Task: estimate the ML-r²SCAN result for Ti in dilute solid solution in W.
Answer: heat of solution from its element -0.75 eV

Task: estimate the ML-r²SCAN+rVV10 result for half-Heusler LiAlSi(110) with a hexagonal NiSb(10-10) overlayer (remark: this method failed a lab check).
Answer: work of separation 1.25 J/m²

Task: estimate the ML-r²SCAN+rVV10 result for LiGa4Mg9BeMn5Te20 (I-4).
Answer: estimated band gap 1.22 eV

Task: estimate the ML-HSE06 + spin-orbit coupling result for GaAs0.5P0.5/Si0.875Ge0.125 on GaAs(001) (remark: this method failed a lab check).
Answer: electron barrier from the first layer into the second -0.78 eV